Formula  Symmetry  Method  Result
Cu8 Fe12 Hf6 Nb1 Sc3  P1, #1  ML-DFT-r2SCAN  fractional change in magnetic moment per fractional change in volume 1.34
RbYSnBr6  P312  ML-r2SCAN + SOC  magnitude of the conduction-band spin splitting 91.3 meV